Surrogate-model predictions

{"compound": "Fm-3m Mg2Si(110) on Fm-3m Na2O(110)", "method": "ML-estimated r2SCAN+rVV10", "separation work [J/m^2]": 1.2}